{"compound": "Rh8Zn5B4", "space_group": "Cmmm, #65", "system": "neutral B vacancy, B-rich", "method": "ML-r2SCAN", "unrelaxed defect formation energy [eV]": 1.1}
{"compound": "GeNiZn2", "space_group": "Cmcm", "system": "neutral Zn vacancy, Zn-rich", "method": "ML-r2SCAN", "unrelaxed defect formation energy [eV]": 0.8}
{"compound": "YVB4", "space_group": "Pbam, #55", "system": "neutral B vacancy, B-rich", "method": "ML-r2SCAN", "unrelaxed defect formation energy [eV]": 3.5}
{"compound": "Zr7SiN8", "space_group": "Fm-3m", "system": "neutral Zr vacancy, Zr-rich", "method": "ML-r2SCAN", "unrelaxed defect formation energy [eV]": 2.8}
{"compound": "C6O10Ba10F2", "space_group": "P21/c", "system": "neutral F vacancy, F-rich", "method": "ML-r2SCAN+rVV10", "unrelaxed defect formation energy [eV]": 6}
{"compound": "Pt15OsSe16", "space_group": "Fmm2, #42", "system": "neutral Se vacancy, Se-rich", "method": "ML-r2SCAN", "unrelaxed defect formation energy [eV]": 3.3}
{"compound": "Ca5Nb5O17", "space_group": "Pnnm", "system": "neutral Nb vacancy, Nb-rich", "method": "ML-r2SCAN", "unrelaxed defect formation energy [eV]": 11}
{"compound": "Nd4SiAs2Se", "space_group": "P2/m, #10", "system": "neutral Nd vacancy, Nd-rich", "method": "ML-r2SCAN+rVV10", "unrelaxed defect formation energy [eV]": 6}
{"compound": "LaSiNi", "space_group": "I4/mcm, #140", "system": "neutral Si vacancy, Si-rich", "method": "ML-r2SCAN", "unrelaxed defect formation energy [eV]": 2.8}
{"compound": "CaNiGe3", "space_group": "Cmmm, #65", "system": "neutral Ge vacancy, Ge-rich", "method": "ML-r2SCAN", "unrelaxed defect formation energy [eV]": 1.9}
{"compound": "Ba2Zn2As2O", "space_group": "P63/mmc, #194", "system": "neutral Zn vacancy, Zn-rich", "method": "ML-r2SCAN", "unrelaxed defect formation energy [eV]": 2.7}
{"compound": "FrSbO3", "space_group": "R-3, #148", "system": "neutral Sb vacancy, Sb-rich", "method": "ML-r2SCAN", "unrelaxed defect formation energy [eV]": 14}
{"compound": "ordered Ga0.75Al0.25As", "space_group": "C2/c, #15", "system": "neutral As vacancy, As-rich", "method": "ML-r2SCAN", "unrelaxed defect formation energy [eV]": 4.2}
{"compound": "SrMgCu2Zn2", "space_group": "R-3m, #166", "system": "neutral Sr vacancy, Sr-rich", "method": "ML-r2SCAN", "unrelaxed defect formation energy [eV]": 2.6}
{"compound": "CoAs", "space_group": "Pnma, #62", "system": "neutral As vacancy, As-rich", "method": "ML-r2SCAN", "unrelaxed defect formation energy [eV]": 2.0}
{"compound": "BaRh3Si2", "space_group": "Imma, #74", "system": "neutral Ba vacancy, Ba-rich", "method": "ML-r2SCAN", "unrelaxed defect formation energy [eV]": 3.4}